Values estimated by a neural network for materials that may not exist (not simulated directly):

Crystal; Symmetry; Method; Result
WPt8Fe6In3Sc18; No. 111; ML-r2SCAN, quasi-harmonic to first order; αV/3 at 300 K (r2SCAN) 11 ppm/°C
Zn13Pd2Ba3; No. 187; ML-r2SCAN, quasi-harmonic to first order; αV/3 at 300 K (r2SCAN) 20 ppm/°C
pyrite-type magnesium peroxide; -; ML-r2SCAN; mean linear CTE at 300 K 9 ppm/°C
AuPt; No. 69; ML-r2SCAN, quasi-harmonic to first order; αV/3 at 300 K (r2SCAN) 12 ppm/°C
InPd2Ca; No. 225; ML-r2SCAN, quasi-harmonic to first order; αV/3 at 300 K (r2SCAN) 23 ppm/°C
Pt3Nb5; No. 140; ML-r2SCAN; mean linear CTE at 300 K 7 ppm/°C
Zn6Pd5; No. 71; ML-r2SCAN, quasi-harmonic to first order; αV/3 at 300 K (r2SCAN) 15 ppm/°C
Ca2SnO4 (calcium orthostannate); No. 189; ML-r2SCAN; mean linear CTE at 300 K 11 ppm/°C
Pr6Yb6As5P5; No. 12; ML-r2SCAN+rVV10, quasi-harmonic to first order; αV/3 at 300 K (r2SCAN) 10 ppm/°C
YGeO3; P-6m2; ML-r2SCAN, quasi-harmonic to first order; αV/3 at 300 K (r2SCAN) 4 ppm/°C
Ga7InAs8; No. 216; ML-r2SCAN; mean linear CTE at 300 K 7 ppm/°C
PdCoLa2O6; No. 14; ML-r2SCAN, quasi-harmonic to first order; αV/3 at 300 K (r2SCAN) 9 ppm/°C